Estimates for ideal, clean interfaces

crystal & method & remark & result \\
\hline
hexagonal MnSb(10$\bar{1}$0) deposited on brownmillerite Ba$_{2}$In$_{2}$O$_{5}$(100) & ML-estimated r2SCAN+rVV10 & this method failed a lab check: work of separation & work per unit area to separate the interface into two free surfaces 2.3 J/m^2 \\
chalcopyrite AgGaTe$_{2}$(110) deposited on cubic Cs$_{2}$GeF$_{6}$(110) & ML-estimated r2SCAN+rVV10 & - & work per unit area to separate the interface into two free surfaces 0.2 J/m^2 \\
Pnma NiSi(111) on P-4m2 CdZnTe2(100) [zincblende (110)] & ML-estimated r2SCAN+rVV10 & this method failed a lab check: work of separation & work per unit area to separate the interface into two free surfaces 1.2 J/m^2 \\
wurtz-stannite Cu$_{2}$CdSiSe$_{4}$(110) deposited on wurtz-stannite Cu$_{2}$HgSiSe$_{4}$(110) & ML-estimated r2SCAN+rVV10 & - & work per unit area to separate the interface into two free surfaces 0.6 J/m^2 \\
hexagonal Mg(10$\bar{1}$0) deposited on TaN(10$\bar{1}$1) (P$\bar{6}$2m) & ML-estimated r2SCAN+rVV10 & - & work per unit area to separate the interface into two free surfaces 2.1 J/m^2 \\
orthorhombic CuTe(001) deposited on cubic Co$_{2}$MnGa(100) & ML-estimated r2SCAN+rVV10 & - & work per unit area to separate the interface into two free surfaces 1.6 J/m^2 \\
orthorhombic Ni$_{2}$Ge(001) deposited on tetragonal NbAs(103) & ML-estimated r2SCAN+rVV10 & - & work per unit area to separate the interface into two free surfaces 2.8 J/m^2 \\
orthorhombic ScGe(010) deposited on monoclinic ZrTe$_{3}$(10$\bar{1}$) & ML-estimated r2SCAN+rVV10 & - & work per unit area to separate the interface into two free surfaces 1.5 J/m^2 \\
rock-salt PaAs(100) deposited on orthorhombic BaPd(010) & ML-estimated r2SCAN+rVV10 & - & work per unit area to separate the interface into two free surfaces 0.8 J/m^2 \\
Pb(111) on MoN(10−10) (δ-MoN structure) & ML-estimated r2SCAN+rVV10 & this method has passed no lab check, and failed one on pairs that react & reversible work per unit area to separate the interface into two free surfaces 1 J/m^2 \\
bcc K(100) deposited on orthorhombic IrSi(011) & ML-estimated r2SCAN+rVV10 & - & work per unit area to separate the interface into two free surfaces 1.4 J/m^2 \\
I41md TaP(001) on C2/c BiO2(11-1) & ML-estimated r2SCAN+rVV10 & this method failed a lab check: work of separation & work per unit area to separate the interface into two free surfaces 5.1 J/m^2 \\
Fe3Al2Si4 (010) (Cmcm)/cesium hexachloroplatinate (110) (Fm-3m) & ML-estimated r2SCAN+rVV10 & this method failed a lab check: work of separation & work per unit area to separate the interface into two free surfaces 1.5 J/m^2 \\
rhombohedral Ni$_{3}$Se$_{2}$(11$\bar{2}$0) deposited on monoclinic TiS$_{3}$(001) & ML-estimated r2SCAN+rVV10 & this method failed a lab check: work of separation & work per unit area to separate the interface into two free surfaces 1.8 J/m^2 \\
orthorhombic CrB(010) deposited on cubic MgRh$_{2}$O$_{4}$(110) & ML-estimated r2SCAN+rVV10 & this method failed a lab check: work of separation & work per unit area to separate the interface into two free surfaces 3.7 J/m^2 \\
fcc Al(111) deposited on cubic TbHg(111) & ML-estimated r2SCAN+rVV10 & - & work per unit area to separate the interface into two free surfaces 2.1 J/m^2 \\